Estimated by a model fitted to DFT

Q: What does surrogate HSE06 give for Mg on Cd's site next to interstitial H in zinc-blende CdTe (F-43m)?
A: The Fermi-level-dependent binding energy at the conduction band's bottom is 0.13 eV.

Task: estimate the ML-estimated hybrid DFT (HSE06) result for S on N's site next to interstitial vanadium (V, which isn't a vacancy) in BN (F-43m) (remark: shallow levels aren't counted).
Answer: triple donor level (3+/2+) below Ec 3.66 eV

Q: What does ML-predicted HSE06 give for a complex of the Na interstitial and Si occupying one Zr site at nearest-neighbour separation in monoclinic ZrO2 (remark: shallow levels aren't counted)?
A: The ε(+1/-1) referenced to the valence band edge is 4.58 eV.

Q: What does ML-estimated HSE06 give for the P_N-C_i pair in wurtzite GaN?
A: The binding energy associated with P_N(0) + C_i(-1) → P_N–C_i(-1) is 0.36 eV.

Q: What does ML-estimated r2SCAN give for migration of interstitial Pt in Cu2O (Pn-3m) (cuprite, charge +1)?
A: The kinetic barrier to long-range diffusion is 0.78 eV.

Q: What does ML-estimated HSE06 give for a complex of substitutional oxygen on the nitrogen sublattice and a S_N substitution in orthorhombic Si2N2O (remark: shallow levels aren't counted)?
A: The +2/0 thermodynamic level (from VBM) is 3.46 eV.

Q: What does ML-predicted HSE06 give for Mn on Sn's site next to Si on Sn's site in rutile SnO2 (P42/mnm) (remark: shallow levels aren't counted)?
A: The ε(+2/+1) − E_V is 0.46 eV.

Task: estimate the surrogate r2SCAN result for La interstitial with charge +1 in 4H-SiC.
Answer: activation energy for migration 2.3 eV

Q: What does estimated r2SCAN give for diffusing W interstitials in charge state 0 in Y2O3 (bixbyite)?
A: The rate-limiting migration barrier is 1.7 eV.

Task: estimate the surrogate HSE06 result for a single Re atom replacing Si and P on the O sublattice side by side in α-quartz SiO2 (P3221).
Answer: binding energy for P_O(+1) + Re_Si(+2) → P_O–Re_Si(+3) 0.48 eV

Task: estimate the estimated HSE06 result for the Ti_Zn-Ti_Zn complex in wurtzite ZnO (remark: shallow levels aren't counted).
Answer: transition level for +4/+3 relative to the VBM 1.46 eV

Q: What does estimated HSE06 give for a carbon atom occupying an oxygen site next to a V_Ge vacancy in rutile GeO2?
A: The binding energy for E_F pinned at the conduction band's bottom is -1.25 eV.